Machine-learning estimates, not calculations

ML-predicted HSE06 gives the Cu_i-N_i pair in baddeleyite-type HfO2 a E_B (neutral) of 3.28 eV.

surrogate HSE06 gives a complex of a vanadium-on-silicon substitution and a vanadium-on-silicon substitution in 4H-SiC a complex binding energy for EF at the VBM (isolated defects minus complex) of -0.3 eV.